crystal & space group & system & theory & remark & result \\
\hline
MgS0.5Se0.4375Te0.0625–Al0.9375Ga0.0625As heterointerface, (001) orientation, at the in-plane lattice constant of InP & - & - & ML-HSE06 + spin-orbit coupling & this method failed a lab check & valence band offset (MgS0.5Se0.4375Te0.0625 relative to Al0.9375Ga0.0625As) -1.4 eV \\
Ge4Si & P41212 & - & ML-r²SCAN & - & mh 0.3 m_0 \\
L12 CuAu3(110) on top of tetragonal KAlF4(001) & - & - & ML-r2SCAN+rVV10 with HSE06 band edges & this method failed a lab check & Schottky barrier to the conduction band 5.1 eV \\
RaFeO3 & P4/mbm & (110) slab & ML-r²SCAN & - & surface energy γ 0.7 J m-2 \\
P2Te3 & P-31m & neutral Te vacancy, Te-rich & ML-r2SCAN+D4 & - & E_f 0.6 eV \\
R-3 Pd20Te7(11-20) on I41/amd TiO2(112) & - & - & ML-r2SCAN+rVV10 & this method failed a lab check & work of interfacial separation 0.7 J m-2 \\
B2O3(01−11) (trigonal boria type) with a Pt3Sn(111) overlayer & - & - & ML-r2SCAN+rVV10 & this method failed a lab check & work of separation (WoS) 0.4 J m-2 \\
La3PtSi3 & Imm2 & (011) slab & ML-RPBE & - & N adsorption energy (RPBE) -1.4 eV \\
GeSe monolayer/Ni(111) & - & - & ML-r2SCAN+rVV10 & - & unrelaxed interfacial cleavage energy 2.1 J m-2 \\
Sc29S4 & P4mm & - & ML-LDA & - & estimated VBM–CBM gap 0.0 eV \\
glassy Si–Al–B–O–N (24.7 at.% Si, 8.6 at.% Al, 5.9 at.% B, 40.1 at.% O and 20.7 at.% N) & - & - & ML-r2SCAN+rVV10 & a learned potential made the glass & mass density 2.6 g/cm^3 \\
Ta8Al3Cu2C3 & P63 & (10-10) slab & ML-r²SCAN & - & workfunction 4.2 eV \\
Al0.9375Ga0.0625As0.125P0.875/In0.375Al0.625As0.75Sb0.25 on Ge(110) & - & - & ML-HSE06 + spin-orbit coupling & this method failed a lab check & conduction band offset (In0.375Al0.625As0.75Sb0.25 relative to Al0.9375Ga0.0625As0.125P0.875) 0.1 eV \\
amorphous Ti18Ge14Sb10Te58 & - & - & ML-r2SCAN+rVV10 & a learned potential made the glass & mass density 5.4 g/cm^3 \\
Hf2SnSiO8 & I-42m & - & ML-r2SCAN+rVV10 & - & shear modulus μ 61 GPa \\
In0.3125Ga0.6875As0.4375Sb0.5625/GaAs0.75P0.25 on Si0.5Ge0.5(001) & - & - & ML-HSE06 + spin-orbit coupling & this method failed a lab check & valence band offset (In0.3125Ga0.6875As0.4375Sb0.5625 relative to GaAs0.75P0.25) 1.0 eV \\